Surrogate-model predictions

compound, method, remark, W_sep [J/m^2]
calcium magnesium nitride (0001) (P-3m1)/iron trigallide (101) (P42/mnm), ML-predicted r²SCAN+rVV10, -, 1.45
Pbam Y4C5(110) on Im-3m Mo(110), ML-predicted r²SCAN+rVV10, -, 3.14
indium monoselenide (0001) (R3m)/potassium iodide (100) (Fm-3m), ML-predicted r²SCAN+rVV10, -, 0.19
vanadium aluminum carbide (0001) (P63/mmc)/lithium hydroxide (001) (P4/nmm), ML-predicted r²SCAN+rVV10, this method failed a lab check: work of separation, 0.6
terbium(0001) (P63/mmc)/tantalum diboride (10-12) (P6/mmm), ML-predicted r²SCAN+rVV10, -, 4.26
Ba3SnO(100) (Pm-3m)/Ba2ZnN2(001) (I4/mmm), ML-predicted r²SCAN+rVV10, this method failed a lab check: work of separation, 0.96
NdGa2(10-11) (P6/mmm)/MgPd(100) (Pm-3m), ML-predicted r²SCAN+rVV10, -, 2.8
lanthanum antimonide (100) (Fm-3m)/molybdenum phosphide (10-10) (P-6m2), ML-predicted r²SCAN+rVV10, -, 1.48
YCu5(11-21) (P6/mmm)/zirconium diboride (10-11) (P6/mmm), ML-predicted r²SCAN+rVV10, -, 3.27
Cd(0001) on LiF(001) (rock salt structure), ML-predicted r²SCAN+rVV10, this method failed a lab check: a work of adhesion's change between two substrates, 0.28
lithium oxide (111) (Fm-3m)/lanthanum aluminate (0001) (R-3c), ML-predicted r²SCAN+rVV10, -, 0.89
SrHg(100) (Pm-3m)/yttrium oxyfluoride (0001) (R-3m), ML-predicted r²SCAN+rVV10, this method failed a lab check: work of separation, 0.62